Surrogate-model predictions

[ML-predicted r2SCAN] GeO2 (space group P3121), I migration by the vacancy mechanism, α-quartz, on O's site, paired with a vacancy of O, charge +3: migration barrier = 2.88 eV
[ML-HSE06] anatase TiO2 (space group I41/amd), Hf on Ti's site next to Mo on Ti's site (remark: shallow levels aren't counted): E_CBM - E(1+/0) = 0.3 eV
[ML-predicted HSE06] diamond-cubic Ge, N_Ge-Li_i: pair binding energy (energy cost of separating the pair) for neutral pair from neutral constituents = 1.35 eV
[surrogate HSE06] monoclinic HfO2 (space group P21/c), Cu_i-H_i (remark: shallow levels aren't counted): E(3+/2+) - E_VBM = 2.06 eV
[surrogate r2SCAN] wurtzite BeO, diffusion of interstitial P, q=-1: migration barrier = 1.51 eV
[ML-predicted HSE06] 4H-SiC (space group P63mc), O on Si's site next to interstitial Cl: pair binding energy (energy cost of separating the pair) for E_F at the VBM = 0.56 eV
[ML-estimated HSE06] alpha-Al2O3 (space group R-3c), W on Al's site next to W on Al's site (remark: shallow levels aren't counted): E_CBM - E(0/1−) = 1.93 eV
[ML-HSE06] diamond cubic Si (space group Fd-3m), Pd_Si-Cr_i (remark: shallow levels aren't counted): E_CBM - E(1+/0) = 0.78 eV